Surrogate-model predictions

| crystal | method | remark | work of separation [J/m²] |
|---|---|---|---|
| P42/ncm AuBr(001) on P42/mnm GeO2(101) | surrogate r²SCAN+rVV10 | - | 0.24 |
| orthorhombic Cu2ZnSiS4(110) grown on emplectite BiCuS2(001) | surrogate r²SCAN+rVV10 | - | 0.4 |
| I4/mmm In(110) on Fm-3m LaSe(100) | surrogate r²SCAN+rVV10 | - | 1.16 |
| trigonal ZrTe2(0001) grown on cubic GaAs(100) | surrogate r²SCAN+rVV10 | this method failed a lab check: work of separation | 0.33 |
| tetragonal Ta2B(101) grown on orthorhombic La3TaO7(001) | surrogate r²SCAN+rVV10 | this method failed a lab check: work of separation | 2.94 |
| orthorhombic PtGe(001) grown on hexagonal Ta4AlC3(0001) | surrogate r²SCAN+rVV10 | - | 3.59 |
| Im-3m Na(110) on Pnma YAlO3(001) | surrogate r²SCAN+rVV10 | this method failed a lab check: work of separation | 0.61 |
| lorándite TlAsS2(001) grown on tetragonal ZnSnAs2(100) | surrogate r²SCAN+rVV10 | - | 0.55 |
| orthorhombic CaAg(010) grown on tetragonal Ta3B2(110) | surrogate r²SCAN+rVV10 | - | 2.21 |
| trigonal Ni2In3(0001) grown on orthorhombic TiGe2(010) | surrogate r²SCAN+rVV10 | - | 1.94 |
| P63/mmc Tm(0001) on Pm-3m RuAl(111) | surrogate r²SCAN+rVV10 | - | 4.55 |
| tetragonal Ta5Si3(101) grown on trigonal BaMg2Bi2(0001) | surrogate r²SCAN+rVV10 | this method failed a lab check: work of separation | 1.86 |
| trigonal BaMg2Sb2(0001) grown on orthorhombic SrCaSi(001) | surrogate r²SCAN+rVV10 | - | 1.32 |
| fcc Cu(111) grown on β-TeO3(0001) | surrogate r²SCAN+rVV10 | this method failed a lab check: work of separation | 2.91 |
| Fm-3m TbTe(100) on P6/mmm LaCu2(0001) | surrogate r²SCAN+rVV10 | - | 1.43 |
| cubic ScPt3(100) grown on hexagonal Si3N4(10-10) | surrogate r²SCAN+rVV10 | this method failed a lab check: work of separation | 2.97 |
| tetragonal Pt3Ge(101) grown on monoclinic NbTe2(10-1) | surrogate r²SCAN+rVV10 | - | 1.2 |
| cubic YSe(100) grown on orthorhombic PbCl2(100) | surrogate r²SCAN+rVV10 | this method failed a lab check: work of separation | 0.79 |
| Fm-3m CoSi2(110) on Cmcm NbB(010) | surrogate r²SCAN+rVV10 | - | 4.33 |
| 3C-Ag(100) grown on orthorhombic Sr3P4(100) | surrogate r²SCAN+rVV10 | this method failed a lab check: work of separation | 1.27 |
| tetragonal Mo3B2(100) grown on β-BaCu4S3(021) | surrogate r²SCAN+rVV10 | this method failed a lab check: work of separation | 2.39 |
| Chevrel-phase Mo3Te4(01-12) grown on hexagonal AuSn(10-11) | surrogate r²SCAN+rVV10 | - | 0.75 |
| rhombohedral PtTe(0001) grown on orthorhombic Nb2B3(111) | surrogate r²SCAN+rVV10 | - | 1.31 |
| monoclinic Ni3Sn4(001) grown on cubic ScPt3(100) | surrogate r²SCAN+rVV10 | - | 3.67 |
| cubic Ir(110) grown on rhombohedral Fe2O3(01-12) | surrogate r²SCAN+rVV10 | this method failed a lab check: work of separation | 2.25 |
| P42/mnm RuO2(101) on Fm-3m TaN(100) | surrogate r²SCAN+rVV10 | - | 3.48 |
| hexagonal LaSeF(0001) grown on rhombohedral GeSb2Te4(0001) | surrogate r²SCAN+rVV10 | - | 0.33 |
| cubic Rb2PtCl6(110) grown on hexagonal CaIn2P2(0001) | surrogate r²SCAN+rVV10 | - | 0.6 |
| interface between Al(001) and Al-terminated Ti2AlC(0001) | surrogate r²SCAN+rVV10 | this method has passed no lab check, and failed one on pairs that react | 2.19 |
| tetragonal Sr2Nb5O9(001) grown on tetragonal Ga2Te5(121) | surrogate r²SCAN+rVV10 | this method failed a lab check: work of separation | 1.13 |
| cubic ScB12(110) grown on TiSi2(021) [Cmcm] | surrogate r²SCAN+rVV10 | - | 2.87 |
| orthorhombic Ag3Sn(021) grown on trigonal AgScSe2(10-12) | surrogate r²SCAN+rVV10 | this method failed a lab check: work of separation | 0.89 |